Calculated results with some random noise added

Compound & Symmetry & Case & Method & Remark & ε(0/−2) − E_v [eV] \\
\hline
alpha-Al2O3 & R-3c & C_{Al}–Cl_{O} & approximate DFT-HSE06 & C_Al–Cl_O(-2) can rearrange into a lower defect; C_Al–Cl_O(-2) has rearranged away from the named sites; C_Al–Cl_O can rearrange into a lower defect & 5.5 \\